SrYF5 in C2/c, monoclinic, zirconium substituting for yttrium (Zr_Y) by ML-HSE06 (remark: further charges may be stable) → transition level above valence band (0/-1) 8.95 eV
OsAg3/a-Al2O3 by ML-r²SCAN (remark: a learned potential made the glass; this method failed a lab check) → effective work function 4.18 eV